Machine-learning estimates, not calculations

{"formula": "P4/mmm TiAl(001) on Im-3m Fe(110)", "xc": "surrogate r2SCAN+rVV10", "separation work [J m-2]": 5.2}
{"formula": "hexagonal Hf(10-10) deposited on rhombohedral Ga2O3(01-12)", "xc": "surrogate r2SCAN+rVV10", "remark": "this method failed a lab check: work of separation", "separation work [J m-2]": 3.77}
{"formula": "Im-3m Ta(110) on P63/mmc Co(0001)", "xc": "surrogate r2SCAN+rVV10", "separation work [J m-2]": 4.91}
{"formula": "R3m MoS2(0001) on R-3m Ba3P2O8(01-15)", "xc": "surrogate r2SCAN+rVV10", "separation work [J m-2]": 0.39}
{"formula": "tetragonal PdHg(101) deposited on body-centered cubic Nb(100)", "xc": "surrogate r2SCAN+rVV10", "separation work [J m-2]": 3.17}
{"formula": "orthorhombic TiGe2(111) deposited on orthorhombic Sr2Si(100)", "xc": "surrogate r2SCAN+rVV10", "remark": "this method failed a lab check: work of separation", "separation work [J m-2]": 1.4}
{"formula": "P63/mmc MoS2(0001) on R-3m LaCuO2(01-12)", "xc": "surrogate r2SCAN+rVV10", "separation work [J m-2]": 0.45}
{"formula": "Fm-3m BaS(100) on Fm-3m LiBr(100)", "xc": "surrogate r2SCAN+rVV10", "separation work [J m-2]": 0.33}